Compound  Space group  Case  Method  Remark  Result
AuAlSeS  I2₁2₁2₁  neutral V_Se, Se-rich growth conditions  ML-r²SCAN  -  E_f 2.4 eV
Ni₃AsTe₄  I4̄2m  neutral V_Te, Te-rich growth conditions  ML-r2SCAN+rVV10  -  E_f 1.5 eV
CaInAgSe₂S₄  P6̄m2  -  ML-r²SCAN  -  hole effective mass mh* 1.0 m_e
amorphous Sr32S44Zn24  -  -  ML-r²SCAN  a learned potential made the glass  ε(0) 13
RuOF₂(001) slab  P2₁  from the bulk band edges  ML-HSE  -  VBM depth below vacuum 8.4 eV
crystalline Ru3Zr on amorphous HfO2 with 4.5 O/nm² between them  -  -  ML-r²SCAN  a learned potential made the glass; this method failed a lab check  effective work function 4.4 eV
Sc8MgS5  Imm2  -  ML-r²SCAN  -  bulk modulus B0 83 GPa
Ca₂Bi₂Te₇(111̄) slab  C2/c  -  ML-r²SCAN  -  surface energy per unit area 0.2 J/m2
Zr₃In₁₅GePd₁₉Au₆  I4/mmm  -  ML-r²SCAN  -  shear modulus 31 GPa
YAg₂ScO₄  P3̄m1  neutral V_O, O-rich growth conditions  ML-r²SCAN  -  E_f 4.3 eV
lanthanum copper oxyselenide  P4/nmm  Te_Se  ML-HSE  further charges may be stable  acceptor ionization energy (0/−1) 2.5 eV
La2CuAgPt2S7  P-31m  at 300 K  ML-r2SCAN+rVV10  -  lattice thermal conductivity without isotope scattering 1.0 W/mK
Rb₂RuCl₅F  I4mm  -  ML-r2SCAN+rVV10  -  electron effective mass 26 m_e
Yb₆Cl₁₃(130) slab  C2/c  -  ML-r²SCAN  -  carbon adsorption energy calculated with the r²SCAN functional 4.0 eV
Tl2SnGe5Se5S3  P-1  Ge vacancy  ML-r2SCAN+rVV10 with HSE06 band edges  further charges may be stable  transition level ε(+1/0) measured from the VBM 0.1 eV
Ti11SnO24  P-31m  -  ML-r²SCAN  -  hole effective mass mh* 1.9 m_e
InAs/amorphous Sc₀.₇La₀.₃O₁.₅ interface  -  -  ML-r2SCAN with hybrid band edges  a learned potential made the glass; this method failed a lab check  conduction band lineup (Sc₀.₇La₀.₃O₁.₅ measured from InAs) 3.4 eV
Al0.0625Ga0.9375As0.8125Sb0.1875/Al0.625Ga0.375As0.1875Sb0.8125 on Al0.75Ga0.25As(110)  -  -  ML-HSE06+SOC  this method failed a lab check  conduction band lineup (Al₀.₆₂₅Ga₀.₃₇₅As₀.₁₈₇₅Sb₀.₈₁₂₅ measured from Al₀.₀₆₂₅Ga₀.₉₃₇₅As₀.₈₁₂₅Sb₀.₁₈₇₅) -0.1 eV
dibarium stannate  I4/mmm  N_O  ML-HSE  further charges may be stable  acceptor ionization energy (0/−1) 2.2 eV
Bi in contact with Cd₂SeTe (110)  -  -  ML-r²SCAN  -  γ_int 0.5 J/m2
β-YBiO₃/β-(Al₀.₃₇₅Ga₀.₆₂₅)₂O₃ heterojunction, pseudomorphic on β-Al₀.₇₅Ga₁.₂₅O₃(001)  -  -  an ML model of a dielectric-dependent hybrid+SOC  this method failed a lab check  conduction band lineup (β-Al₀.₇₅Ga₁.₂₅O₃ measured from β-YBiO₃) 0.7 eV
Li₄Ca₃Cr₂N₆  Immm  -  ML-r²SCAN  -  bulk modulus B0 97 GPa
hafnium dioxide  Pnma  N_O  ML-r2SCAN with HSE06 band edges  further charges may be stable  transition level ε(+1/0) measured from the VBM 1.6 eV
tetragonal zirconia-type HfO₂ (101) with a K (110) overlayer  -  -  ML-r2SCAN+rVV10  this method failed a lab check  W_sep 0.4 J/m2